Estimates from a network trained on simulations for possibly hypothetical materials (not first-principles results):

Calculations on CuCoCrF6 (P-31c) with ML-r²SCAN+U yield a conduction-band effective mass of 7 mₑ.
With ML-HSE06, we obtain for Ba7Ir6S19 (C2/m) a conduction-band effective mass of 2.5 mₑ.
Calculations on C22H44Cl2O4 (Cc) with ML-r²SCAN+rVV10 yield a conduction-band effective mass of 8 mₑ.
With ML-r²SCAN+rVV10, we obtain for Cs2AlS5 (Pnnm) a conduction-band effective mass of 1.5 mₑ.
Calculations on Zn2PSe (Cm) with ML-r2SCAN yield a conduction-band effective mass of 0.24 mₑ.
Calculations on Cs6Li3CuBr10 (R-3m) with ML-r²SCAN+rVV10 yield a conduction-band effective mass of 0.4 mₑ.
Calculations on KOs(SO4)2 (C2/m) with ML-r2SCAN yield a conduction-band effective mass of 13 mₑ.
With ML-r²SCAN+rVV10, we obtain for K3RbS2 (R-3c) a conduction-band effective mass of 0.4 mₑ.
Calculations on K3Ba6Li15Ca3P14 (R-3m) with ML-r2SCAN yield a conduction-band effective mass of 0.8 mₑ.
With ML-r²SCAN+rVV10, we obtain for C16H16N2O3As (P-1) a conduction-band effective mass of 7 mₑ.
With ML-r2SCAN, we obtain for TlTbF4 (P3m1) a conduction-band effective mass of 0.8 mₑ.
Calculations on Ca3Pt2O7 (I4/mmm) with ML-r2SCAN yield a conduction-band effective mass of 0.6 mₑ.
Calculations on KC4N3 (P-1) with ML-r2SCAN yield a conduction-band effective mass of 12 mₑ.
Calculations on Tl2Be2SnF8 (R-3m) with ML-r2SCAN yield a conduction-band effective mass of 1.0 mₑ.
Calculations on C3H3CsN2O3S (P21/c) with ML-r²SCAN+rVV10 yield a conduction-band effective mass of 4 mₑ.
Calculations on CsMgSbTe3 (Cmc21) with ML-r²SCAN+rVV10 yield a conduction-band effective mass of 0.3 mₑ.